Surrogate-model predictions for real and hypothetical materials (not simulated directly).

[ML-HSE06] Ag2HgSiTe2S2 (C2), nitrogen at the tellurium position (NTe) (remark: further charges may be stable): (0/−) defect level below the bottom of the conduction band = 1.1 eV